Approximate values from a learned model for real and hypothetical materials

| Compound | Symmetry | Method | 550 nm reflectance [%] |
|---|---|---|---|
| Ba3V5Ni3P4 | P-1 | ML-r²SCAN | 45.4 |
| NZnBi2 | P4/nmm | ML-r²SCAN+rVV10 | 50.9 |
| BaNi4Zn5 | P4/mmm | ML-r²SCAN | 57.5 |
| Sc4Cu24Ag2Pd2Pt | P21/m | ML-r²SCAN | 58.3 |
| MgHf2Ta2C2 | I4/mmm | ML-r²SCAN | 48.0 |
| NiCoBaP2 | P-3m1 | ML-r²SCAN | 39.1 |
| Pt9Mg5P7 | P-6 | ML-r²SCAN | 44.7 |
| ScCu8Ni2Au4 | P4/mmm | ML-r²SCAN | 61.6 |